Update: Fe₀.₃Mn₀.₇ ML-estimated coefficient of thermal expansion is 17 ppm/°C.
Update: Cr0.8Mn0.2 (Pm-3n) ML-estimated coefficient of thermal expansion is 1.2 ppm/°C.
Update: SiN ML-estimated coefficient of thermal expansion is 7.0 ppm/°C.
Update: Co₁.₃Ti₁.₇Tl ML-estimated coefficient of thermal expansion is 12 ppm/°C.